formula, functional, remark, estimated Tauc gap energy ET [eV]
amorphous La0.77Sr0.23O1.38, ML-r2SCAN with HSE06's shift, a learned potential made the glass; this method failed a lab check, 4.6
amorphous Si59Ta41 oxynitride with 15% N, ML-r2SCAN with HSE06's shift, a learned potential made the glass; this method failed a lab check, 4.2
amorphous S0.78As0.1Si0.08In0.04, ML-r2SCAN with HSE06's shift, a learned potential made the glass; this method failed a lab check, 2.3
amorphous Si0.55Nb0.45O2.23, ML-r2SCAN with HSE06's shift, a learned potential made the glass; this method failed a lab check, 4.6
SiTaOx glass (Si:Ta = 95:5), ML-r2SCAN with HSE06's shift, a learned potential made the glass; this method failed a lab check, 6.5
amorphous Te0.84S0.11Sb0.05, ML-r2SCAN with HSE06's shift, a learned potential made the glass; this method failed a lab check, 0.5
amorphous Hf39S61, ML-r2SCAN with HSE06's shift, a learned potential made the glass; this method failed a lab check, 3.1
amorphous Si0.5Te0.31S0.1As0.09, ML-r2SCAN with HSE06's shift, a learned potential made the glass; this method failed a lab check, 1.2
amorphous Ga69Mg16Ni15 oxide, ML-r2SCAN with HSE06's shift, a learned potential made the glass; this method failed a lab check, 3.4
"amorphous hafnium zirconium aluminum silicon oxynitride (Zr/(Hf+Zr+Al+Si) = 0.3, Al/(Hf+Zr+Al+Si) = 0.26, Si/(Hf+Zr+Al+Si) = 0.12, N/(N+O) = 0.4)", ML-r2SCAN with HSE06's shift, a learned potential made the glass; this method failed a lab check, 3.6
amorphous Nb0.65Zr0.28Si0.07O2.33, ML-r2SCAN with HSE06's shift, a learned potential made the glass; this method failed a lab check, 4.3
amorphous Hf50Co36Ge14 oxide, ML-r2SCAN with HSE06's shift, a learned potential made the glass; this method failed a lab check, 4.4
amorphous Si0.61P0.39O2.2, ML-r2SCAN with HSE06's shift, a learned potential made the glass; this method failed a lab check, 7.7
amorphous S0.45Ge0.36As0.13Ag0.06, ML-r2SCAN with HSE06's shift, a learned potential made the glass; this method failed a lab check, 1.1
amorphous Hf0.49Zr0.3Ta0.21O2.1, ML-r2SCAN with HSE06's shift, a learned potential made the glass; this method failed a lab check, 4.9
amorphous Ni65P24Al11 oxide, ML-r2SCAN with HSE06's shift, a learned potential made the glass; this method failed a lab check, 4.7